Estimated by a model fitted to DFT

| Compound | Theory | Remark | Result |
|---|---|---|---|
| cubic ZrIr₃(100)/cubic TiC(100) | ML-r2SCAN+rVV10 | - | work of interfacial separation 3.85 J/m² |
| hexagonal SrAg₅(0001)/hexagonal Nd(0001) | ML-r2SCAN+rVV10 | - | work of interfacial separation 2.01 J/m² |
| hexagonal Ta₄AlC₃(0001)/trigonal SiO₂(10-10) | ML-r2SCAN+rVV10 | this method failed a lab check: work of separation | work of interfacial separation 3.31 J/m² |
| cubic ZrN(100)/monoclinic LuNbO₄(010) | ML-r2SCAN+rVV10 | this method failed a lab check: work of separation | work of interfacial separation 1.19 J/m² |
| Fm-3m Cu(100) on Pm-3m ZrRh3(110) | ML-r2SCAN+rVV10 | - | work of interfacial separation 3.46 J/m² |
| tetragonal BaS₃(001)/orthorhombic GeS(001) | ML-r2SCAN+rVV10 | - | work of interfacial separation 0.25 J/m² |
| Pb(001) on a B-terminated YB₂(0001) substrate | ML-r2SCAN+rVV10 | this method has passed no lab check, and failed one on pairs that react | work of separation (WoS) 2.2 J/m² |
| Im-3m Nb(110) on I41/amd ThSiO4(110) | ML-r2SCAN+rVV10 | this method failed a lab check: work of separation | work of interfacial separation 1.73 J/m² |
| tetragonal Ni₃P(110)/W(110) [Pm-3n] | ML-r2SCAN+rVV10 | - | work of interfacial separation 4.44 J/m² |
| tetragonal Pd₄S(001)/tetragonal SnO(001) | ML-r2SCAN+rVV10 | this method failed a lab check: work of separation | work of interfacial separation 2.14 J/m² |
| rhombohedral NaInSe₂(10-14)/tetragonal Ba₂SnO₄(001) | ML-r2SCAN+rVV10 | - | work of interfacial separation 0.75 J/m² |
| monoclinic Pt₅Se₄(001)/orthorhombic YSi(111) | ML-r2SCAN+rVV10 | - | work of interfacial separation 2.12 J/m² |
| rhombohedral RbErO₂(0001)/cubic SnF₃(111) | ML-r2SCAN+rVV10 | - | work of interfacial separation 0.82 J/m² |
| orthorhombic Hf₃AlN(010)/trigonal CdAs₂O₆(10-11) | ML-r2SCAN+rVV10 | this method failed a lab check: work of separation | work of interfacial separation 4.68 J/m² |
| cubic TiN(100)/orthorhombic Cr₃C₂(001) | ML-r2SCAN+rVV10 | - | work of interfacial separation 2.83 J/m² |
| cubic Pd(110)/monoclinic LaNbO₄(22-1) | ML-r2SCAN+rVV10 | this method failed a lab check: work of separation | work of interfacial separation 1.25 J/m² |